Output of a DFT surrogate for possibly hypothetical materials (not first-principles results):

Calculations on Mn4Co2B12H2Pt3 [P21/m] with ML-r2SCAN yield a plasma frequency of 2.18 eV.

Calculations on Hf3B4 [Immm] with ML-r2SCAN yield a plasma frequency of 4.54 eV.

With ML-r2SCAN, we obtain for Sn3Yb2Sc4C3 [C2/c] a plasma frequency of 2.78 eV.

With ML-r2SCAN, we obtain for Ag2Nb3SeS6 [Amm2] a plasma frequency of 1.86 eV.

With ML-r2SCAN, we obtain for LaScSi4Pd4 [P4/mcc] a plasma frequency of 4.58 eV.

Calculations on Ga10AuLa2 [I4/mmm] with ML-r2SCAN yield a plasma frequency of 3.88 eV.

Calculations on NbNdSe4 [P2/m] with ML-r2SCAN+rVV10 yield a plasma frequency of 1.05 eV.

Calculations on Au6Mo3FeZn2 [Cmmm] with ML-r2SCAN yield a plasma frequency of 4.04 eV.

With ML-r2SCAN, we obtain for CrPt4Ga5 [P4/mmm] a plasma frequency of 5.07 eV.

Calculations on Sn2Nb9Ti [P4/mmm] with ML-r2SCAN yield a plasma frequency of 3.34 eV.

With ML-r2SCAN+rVV10, we obtain for Sn7GaNa [P-43m] a plasma frequency of 1.44 eV.

Calculations on ZnNi15Co4 [P4/mmm] with ML-r2SCAN yield a plasma frequency of 5.65 eV.

Calculations on Ir6MnTi [R32] with ML-r2SCAN yield a plasma frequency of 3.85 eV.

Calculations on Co4VHf [F-43m] with ML-r2SCAN yield a plasma frequency of 3.08 eV.

With ML-r2SCAN, we obtain for SnGa2Ca2 [P4/mbm] a plasma frequency of 4.26 eV.

With ML-r2SCAN, we obtain for Sr2NiSi3 [Fmmm] a plasma frequency of 3.11 eV.

Calculations on Y2PtSi [Amm2] with ML-r2SCAN yield a plasma frequency of 3.03 eV.

With ML-r2SCAN, we obtain for ordered Ba0.5Sr0.5Al2Pd9 [P2] a plasma frequency of 2.93 eV.

Calculations on Ga3Cu4MgY2 [P-4m2] with ML-r2SCAN yield a plasma frequency of 5.24 eV.

With ML-r2SCAN, we obtain for Zr5MgSb [P4/mmm] a plasma frequency of 2.83 eV.

Calculations on GaCa2Ge [P2_1/m] with ML-r2SCAN yield a plasma frequency of 2.53 eV.

With ML-r2SCAN, we obtain for AlGaAu3Ba [Cmcm] a plasma frequency of 3.83 eV.

Calculations on Sc8CTe3Se3 [R-3m] with ML-r2SCAN yield a plasma frequency of 2.16 eV.

With ML-r2SCAN, we obtain for Au3RhPd2Co12 [Pm] a plasma frequency of 5.02 eV.